# Output of a DFT surrogate for known or invented materials (not first-principles results)

formula & symmetry & system & functional & remark & result \\
\hline
a-Zn30.2Sn8Al6.2O55.6 & - & - & ML-r2SCAN+rVV10 & a learned potential made the glass & Young's modulus 107 GPa \\
Ag10Si4O13 & P-1 & interstitial H & ML-hybrid DFT (HSE06) & further charges may be stable & (+/0) level relative to the valence band maximum 1.61 eV \\
a-Hf19.3Ta6.8Ge6.1O67.8 & - & - & ML-r2SCAN with HSE06's shift & a learned potential made the glass; this method failed a lab check & predicted Tauc bandgap E_g 5.05 eV \\
tetragonal SbMoWSeS & No. 75 & - & ML-hybrid DFT (HSE06) & - & predicted bandgap energy 0.00 eV \\
I41/amd YSi2(103) on P-3m1 HfS2(0001) & - & - & ML-r2SCAN+rVV10 & this method failed a lab check & interfacial work of separation 0.43 J/m² \\
a-Si16.3La10.9Ta6.8O66 & - & - & an ML model of a learned potential & - & density 4.81 g/cm^3 \\
SiB4O8 & C2 & - & ML-DFT (r2SCAN) & - & enthalpy of formation -2.60 eV/atom \\
crystalline Mo3Ta electrode on amorphous SiO2 & - & - & ML-DFT (r2SCAN) & a learned potential made the glass & work of separation W_sep without relaxation 1.88 J/m² \\
tetragonal HfZrTiAl & No. 119 & - & ML-DFT (r2SCAN) & - & rigidity modulus 52 GPa \\
rhombohedral ThLa4Al3 & No. 166 & - & ML-DFT (r2SCAN) & - & enthalpy of formation -0.28 eV/atom \\
tetragonal CdP6ON10 & No. 82 & - & ML-r2SCAN+rVV10 & - & m_h* 2.80 m_0 \\
Ir2Si/InGaP2(001) interface & - & - & ML-DFT (r2SCAN) & - & interfacial energy 0.73 J/m² \\
amorphous hafnium niobium oxide (Hf0.74Nb0.26O2.13) & - & - & ML-DFT (r2SCAN) & a learned potential made the glass & ε_s 20.2 \\
a-Ge20.8Ti8.9Al4.4O65.9 & - & - & ML-r2SCAN with HSE06's shift & a learned potential made the glass; this method failed a lab check & predicted Tauc bandgap E_g 4.67 eV \\
Cu(001) on BaWO4(101) (scheelite structure) & - & - & ML-r2SCAN+rVV10 with HSE06 band edges & - & electron injection barrier 2.44 eV \\
CsSr3N & P63/mmc & - & ML-r2SCAN+rVV10 & - & ω_p 2.08 eV \\
tetragonal ordered BaMg0.5Zn1.5Si2 & No. 115 & (001)-oriented surface & ML-DFT (r2SCAN) & - & work function φ 2.34 eV \\
triclinic NaSr2SbTe & No. 2 & - & ML-r2SCAN and r2SCAN+rVV10 & - & low-frequency dielectric constant 12.1 \\
tetragonal V5Ga2Si & No. 140 & - & ML-DFT (r2SCAN) & - & average linear thermal expansivity at room temperature 9.1 ×10⁻⁶ K⁻¹ \\
monoclinic potassium dinitramide (KN3O4) & No. 14 & - & ML-hybrid DFT (HSE06) & - & clamped-ion dielectric permittivity ε(∞) 2.27 \\
AgCoO2(0001) (P63/mmc) on a CdSe(110) (F-43m) substrate, lattice match 2 & - & - & ML-r2SCAN+rVV10 & this method failed a lab check & interfacial work of separation 1.31 J/m² \\
NbPt on amorphous Al2O3 with 4.5 O/nm² between them & - & - & ML-DFT (r2SCAN) & a learned potential made the glass; this method failed a lab check & effective work function 4.82 eV \\
monoclinic Pd4AsSe7 & No. 4 & - & ML-r2SCAN+D4 & - & predicted bandgap energy 0.00 eV \\
cubic ZrCo4Cu & No. 216 & (331)-oriented surface & ML-DFT (r2SCAN) & - & work function φ 4.21 eV \\